ML estimates (not first-principles results):

Calculations on SrNi(SeO4)2 [R-3] with ML-r2SCAN+U yield a separation of the two highest valence bands in the VBM spin channel of 0.030 eV.

Calculations on NdPuPSO6 [Pnma] with ML-r2SCAN+U yield a separation of the two highest valence bands in the VBM spin channel of 0.002 eV.

With ML-r2SCAN+rVV10, we obtain for Rb3Ce2AcS6 [C2/m] a separation of the two highest valence bands in the VBM spin channel of 0.733 eV.

Calculations on Rb3Mn8InF20 [P-3m1] with ML-r2SCAN+U yield a separation of the two highest valence bands in the VBM spin channel of 0.010 eV.